Task: estimate the ML-r2SCAN result for SrLaPd₂ [Imm2, No. 44].
Answer: width of the hyperbolic region 0.00 eV

Q: What does ML-r2SCAN give for IrCu₅Al₆ [Immm, No. 71]?
A: The width of the hyperbolic region is 0.00 eV.